* B9C2N9 in No. 6: ML-HSE06 predicted band gap 3.3 eV
* Ca2OsIO6 in P21: ML-HSEsol predicted band gap 1.4 eV
* Zn2Ge3O8 in C2/m: ML-HSE06 predicted band gap 4.2 eV
* Zn7GaIr16Pt8 in No. 99: ML-HSE06 predicted band gap 0.0 eV
* SrLaMgFeO6 in R-3m: ML-HSE06 predicted band gap 2.4 eV
* LiZr2ZnAg2O8 in No. 2: ML-HSE06 predicted band gap 1.4 eV
* B4H20C6Br3N10Cl2 in Pmn21: ML-HSE06 predicted band gap 3.1 eV
* CaMg2Se3 in No. 194: ML-HSE06 predicted band gap 3.2 eV